ML estimates for materials that may not exist (not first-principles results)

crystal & symmetry & functional & ρ × λ (best axis) [×10⁻¹⁶ Ω m²] \\
\hline
Np4CuRh & C2/m & ML-r²SCAN & 18.0 \\
BaCa2Ni9 & R-3m & ML-r²SCAN & 16.6 \\
Ca2Ni3Si2 & Pbam & ML-r²SCAN & 13.9 \\
SrMoSi3 & P63/mmc & ML-r²SCAN & 33.7 \\
Y2ScRuSi2 & P-4m2 & ML-r²SCAN & 19.3 \\
Ba5Pd2Sn & I4/mcm & ML-r²SCAN & 41.8 \\
Ag4Hf & I4/mmm & ML-r²SCAN & 11.9 \\
La3Fe3Cu & Cmcm & ML-r²SCAN & 24.9 \\